Estimates, from a fitted model

It is known that CuTm2S4 (P4/ncc) has an ML-estimated low-frequency dielectric constant of 13.6.
The ML-estimated band gap of Cd4InP1.33I4.67, for what it's worth, is 1.30 eV.
At ambient conditions the ML-estimated fundamental gap of EuCdSnS4 is 2.6 eV.
Students should remember that CaCu3Zr4O12 has an ML-estimated bulk modulus of 240 GPa.